Throughout this document, values are a machine-learned model's estimates of what the named functional would produce, not calculations or measurements. Some random noise has been added.

With ML-estimated r²SCAN+rVV10, the relaxed work of separation (impurity left on the energetically preferred surface) for the CuPd(110)/La2SiO5(-101) boundary decorated with 12.4 atoms/nm² of H (remark: this method failed a lab check: a work of adhesion's change between two substrates) is 0.8 J m-2.
Note that the ML-estimated r²SCAN+rVV10 work of separation (relaxed, with the impurity staying on whichever surface gives the lower energy) for the Ni(001)/Y2SiO5(001) interface after the addition of a sheet density of 1.2e15 P atoms per cm² (remark: this method failed a lab check: a work of adhesion's change between two substrates) is 0.9 J m-2.
The work of separation after relaxation that ML-estimated r2SCAN assigns to the Pd(111)/IrO2(101) stack with N impurities at 3.1e14 cm⁻² between the layers (remark: not checked against measurements) is 1.2 J m-2.
The short answer is that the ML-estimated r²SCAN+rVV10 interfacial work of separation (both surfaces relaxed, impurity retained by the one that binds it more strongly) for IrO2(110) coated with Ag(111), with S at a dose of 1.2e15 cm^-2 at the boundary (remark: this method has passed no lab check, and failed one on pairs that react) is 0.7 J m-2.
Applied to Ag(111)/baddeleyite-structured HfO2(001) with F at a dose of 5.1e14 cm^-2 between film and substrate (remark: this method failed a lab check: a work of adhesion's change between two substrates), ML-estimated r²SCAN+rVV10 gives the relaxed work of separation (impurity left on the energetically preferred surface) as 1.67 J m-2.
The relaxed film-substrate work of separation obtained with ML-estimated r²SCAN+rVV10 for Al(111) deposited over 8.7e14 atoms/cm² of N on TaSi2(11-21) (remark: this method has passed no lab check, and failed one on pairs that react) is 1.4 J m-2.
[ML-estimated r²SCAN+rVV10] The relaxed separation energy per unit area for the NiAl(110)/Ti2N(110) junction incorporating F at 4.8 atoms per nm² (remark: this method has passed no lab check, and failed one on pairs that react) is 0.9 J m-2.
For the relaxed interfacial work of separation of PtCoO2(11-20) covered first with 10.4 C atoms per square nanometre and then with Pt(001) (remark: not checked against measurements), ML-estimated r2SCAN yields 1.8 J m-2.
The ML-estimated r2SCAN result for the work of separation (relaxed separated slabs minus the joined interface, per unit area, with the impurity on its preferred side) of Pt(001) in contact with RuO2(101) across an interface containing an amount of S equivalent to 0.60 ML (remark: not checked against measurements) is 0.0 J m-2.
Evaluating the relaxed separation energy per unit area for the Pt(111)-on-IrO2(110) interface carrying H impurities at 8.8e14 cm⁻² (remark: this method has passed no lab check, and failed one on pairs that react) with ML-estimated r²SCAN+rVV10 gives 0.9 J m-2.
ML-estimated r²SCAN+rVV10 puts the relaxed separation work (lower of the values for leaving the impurity on the film or on the substrate) for MoB(112) covered first with 0.40 ML of H and then with AgMg(110) (remark: this method has passed no lab check, and failed one on pairs that react) at 2.2 J m-2.
The entry for Ag(001) in contact with ZnO(10-10) across an interface containing F at 5.0 atoms per nm² (remark: this method failed a lab check: a work of adhesion's change between two substrates) records the ML-estimated r²SCAN+rVV10 work of separation after relaxation as 1.25 J m-2.
We report the ML-estimated r2SCAN work of adhesion (energy per area to part the interface into relaxed surfaces, leaving the impurity where the energy is lower) for the Ca(111)/Al-ended V2AlC(0001) junction incorporating an amount of H equivalent to 1.14 ML (remark: not checked against measurements) as 1.2 J m-2.
